Machine-learning estimates, not calculations

* c-In2O3, C on In's site next to interstitial O: surrogate HSE06 binding energy (positive if they attract) (C_In(+1) + O_i(+2) → C_In–O_i(+3)) 0.9 eV